Surrogate-model predictions

Formula, Functional, Work of separation W_sep [J m-2]
Dy(0001) covered by Li(110), ML-predicted r2SCAN+rVV10, 1.4